Surrogate-model predictions

crystal & method & work of separation (WoS) [J m-2] \\
\hline
Pt2Si(112) (I4/mmm) deposited on Co2AlSi2(0001) (P-3m1) & ML-estimated r2SCAN+rVV10 & 2.84 \\